Machine-learning estimates, not calculations

pyrochlore Bi₂Ir₂O₇(111) on top of tetragonal LaOF(101); ML-estimated r2SCAN+rVV10 (remark: this method failed a lab check: work of separation); work of separation per unit area 0.99 J/m²
tetragonal Ni₃P(110) on top of cubic CsPbCl₃(100); ML-estimated r2SCAN+rVV10 (remark: this method failed a lab check: work of separation); work of separation per unit area 0.8 J/m²
H-phase Ti₂AlN(0001) on top of tetragonal Nb₅Ge₃(101); ML-estimated r2SCAN+rVV10; work of separation per unit area 4.71 J/m²
Fm-3m VN(100) on I4/mcm Hf2Ge(211); ML-estimated r2SCAN+rVV10; work of separation per unit area 2.93 J/m²
monoclinic As₂Te₃(100) on top of β-BaCu₄S₃(010); ML-estimated r2SCAN+rVV10; work of separation per unit area 0.63 J/m²
trigonal SiTe₂(101̄0) on top of hexagonal Pt₂Si₃(0001); ML-estimated r2SCAN+rVV10; work of separation per unit area 1.61 J/m²
fcc Cu(110) on top of pyrochlore Lu₂Sn₂O₇(110); ML-estimated r2SCAN+rVV10 (remark: this method failed a lab check: work of separation); work of separation per unit area 1.46 J/m²
Pm-3m YAg(110) on Pm-3n W(110); ML-estimated r2SCAN+rVV10; work of separation per unit area 3.46 J/m²
cubic YMg(110) on top of rhombohedral Ti₅Al₂C₃(0001); ML-estimated r2SCAN+rVV10; work of separation per unit area 2.78 J/m²
P63/mmc Os(10-10) on R-3m PtCoO2(0001); ML-estimated r2SCAN+rVV10; work of separation per unit area 6.18 J/m²
CuZn(110)/C40-type VSi₂(0001); ML-estimated r2SCAN+rVV10 (remark: this method has passed no lab check, and failed one on pairs that react); interface separation energy 2.83 J/m²
R-3m Pt3Te4(0001) on P6322 Ni3N(11-21); ML-estimated r2SCAN+rVV10; work of separation per unit area 1.68 J/m²